Estimates, from a fitted model

# ML-estimated enthalpy of formation ΔH_f [eV/atom]
Li2UBi6H2O14 = -1.68
P-3m1 U2NiO2 = -2.19
Th9InAs13 = -1.37
Th5O3 = -2.32
Th5Ni2 = -0.29
ThNi3 = -0.40
UCu6 = -0.02
NpBr5 = -1.34
Pu5Sn3 = -0.65
UNi5 = -0.25
UMoS6 = -0.98
Pu2Al = -0.34
ThSeS = -2.15
K6U3Mo2O18 = -2.71
CoTh3 = -0.18
UMg2 = 0.05
CsAcNiBr6 = -1.73
U5Sn3 = -0.29
Th5Si3 = -0.72
Ac2PoCl8 = -2.10
P4/nmm ThSbTe = -1.20
ThCd = -0.21
Fm-3m NpBr2 = -1.81
CsUO3 = -3.16